Approximate values from a learned model for real and hypothetical materials

ML-DD-RSH-CAM run on Sr2HfO4 (I4/mmm, tetragonal), oxygen vacancy (V_O) (remark: further charges may be stable) finished: transition level above valence band (+1/0) = 5.13 eV
ML-r2SCAN with HSE06 band edges run on SiS2 (silicon disulfide) (I-42d, tetragonal), arsenic-for-silicon substitution (As_Si) (remark: further charges may be stable) finished: transition level above valence band (+1/0) = 2.03 eV
ML-r2SCAN with HSE06 band edges run on Na3Np4Sc2Tl6In9Se24 (Pmm2, orthorhombic), neptunium self-interstitial (Np_i) (remark: further charges may be stable) finished: transition level above valence band (+1/0) = 0.75 eV
ML-r2SCAN+rVV10 with HSE06 band edges run on HgCd2Te2Se (Cmc2_1, orthorhombic), chromium-for-cadmium substitution (Cr_Cd) (remark: further charges may be stable) finished: transition level above valence band (+1/0) = 0.34 eV
ML-r2SCAN+rVV10 with HSE06 band edges run on Ag2Al2Te3S (C2), Cr on Al's site (remark: further charges may be stable) finished: transition level above valence band (+1/0) = 0.33 eV
ML-HSE06 hybrid DFT run on BaLa2PdO5 (P4/mbm, tetragonal), nitrogen-for-oxygen substitution (N_O) (remark: further charges may be stable) finished: transition level above valence band (+1/0) = 1.12 eV
ML-r2SCAN+rVV10 with HSE06 band edges run on K2Au2SnS4 (P-1, triclinic), antimony-for-tin substitution (Sb_Sn) (remark: further charges may be stable) finished: transition level above valence band (+1/0) = 1.47 eV
ML-HSE06 hybrid DFT run on BiCl3 (P-4m2), V on Bi's site (remark: further charges may be stable) finished: transition level above valence band (+1/0) = 1.11 eV
ML-r2SCAN with HSE06 band edges run on CsAcSiO4 (P-1, triclinic), hafnium-for-actinium substitution (Hf_Ac) (remark: further charges may be stable) finished: transition level above valence band (+1/0) = 5.31 eV
ML-r2SCAN with HSE06 band edges run on ZnGeAs2 (zinc germanium arsenide) (I-42d, tetragonal), lithium-for-zinc substitution (Li_Zn) (remark: further charges may be stable) finished: transition level above valence band (+1/0) = 0.01 eV
ML-HSE06 hybrid DFT run on AgCdInSe3 (Cm, monoclinic), tin-for-indium substitution (Sn_In) (remark: further charges may be stable) finished: transition level above valence band (+1/0) = 0.73 eV
ML-r2SCAN+rVV10 with HSE06 band edges run on MgIn2SnAs4 (I-42m, tetragonal), antimony-for-tin substitution (Sb_Sn) (remark: further charges may be stable) finished: transition level above valence band (+1/0) = 0.89 eV
ML-HSE06 hybrid DFT run on CdAlAsS (R3m, rhombohedral), sulfur-on-arsenic antisite (S_As) (remark: further charges may be stable) finished: transition level above valence band (+1/0) = 2.08 eV
ML-HSE06 hybrid DFT run on SrLi8In2N4O (P2/c), N vacancy (remark: further charges may be stable) finished: transition level above valence band (+1/0) = 2.08 eV
ML-HSE06 hybrid DFT run on MoO3 (molybdenum trioxide) (P2_1/m, monoclinic), antimony-for-molybdenum substitution (Sb_Mo) (remark: further charges may be stable) finished: transition level above valence band (+1/0) = 1.35 eV
ML-HSE06 hybrid DFT run on MgZn4Te5 (I-4m2), Dy on Zn's site (remark: further charges may be stable; 4f levels left out) finished: transition level above valence band (+1/0) = 2.21 eV